* K2TlAlO4 [I-4]: ML-HSE06 estimated bandgap energy 3.18 eV
* K6Zn9Sn9As16P12 [P21], at 300 K: ML-r²SCAN kL (no isotope scattering) 1.42 W m⁻¹ K⁻¹